ML estimates for real and hypothetical materials (not first-principles results):

Calculations on AuKGeSe$_{3}$ in Cc with ML-DFT (r2SCAN) yield a G of 7.6 GPa.
Calculations on amorphous As24Sb9Ge15Te41S11 with ML-r2SCAN+D3 (remark: a learned potential made the glass) yield a predicted bandgap without tail states of 1.13 eV.
Calculations on Ta$_{16}$Al$_{7}$AsO$_{48}$ in Fmmm with ML-DFT (r2SCAN) yield a K$_{0}$ of 255 GPa.
With ML-DFT (r2SCAN), we obtain for amorphous Co$_{63}$Fe$_{25}$Nb$_{12}$ (remark: a learned potential made the glass) a dens. of 8.59 g/cm³.